Machine-learned estimates follow: all values approximate what the named method would give, and none is a calculation or measurement. Some random noise has been added.

Our ML-estimated HSE estimate of the association energy (positive means attraction) for neutral defects for the (N_O–Nb_i) defect complex in cuprite Cu2O is 2.0 eV.
If you need the capture energy (drop in energy on adding one neutral interstitial to the neutral cluster) for the cobalt interstitial trapped by the vacancy-centred In2V cluster in germanium (Ge), ML-estimated HSE gives 1.9 eV.
Next is Fe on Ge's site next to Nb on Si's site in zinc-blende SiGe (F-43m, an ordered alloy), where ML-estimated HSE puts the pairing energy (neutral defects, positive = bound) at 2.49 eV.
For an As-site vacancy neighboring interstitial vanadium in B3 AlAs, the association energy for neutral defects (positive if bound) at the ML-estimated HSE level of theory is about 2.25 eV.
Property: binding energy (positive if they attract) (between neutral defects); system: a vacancy of O next to Fe on Hf's site in HfSiO4 (I41/amd); ML-estimated HSE value: 5.0 eV.
Using ML-estimated r²SCAN, we find that the separation energy per unit area (after relaxation, impurity kept on the side that minimizes the energy) for Fe(110)/La-terminated La2SiO5(010) with 6.5 hydrogen atoms per square nanometre between film and substrate (remark: not checked against measurements) is 1.15 J m-2.
Density functional theory with ML-estimated r2SCAN+rVV10 puts the interfacial work of separation for the Sb(0001)-on-Sr2TiO4(001) interface carrying 5.8 atoms/nm² of hydrogen (remark: this method failed a lab check: a work of adhesion's change between two substrates) at 0.2 J m-2.
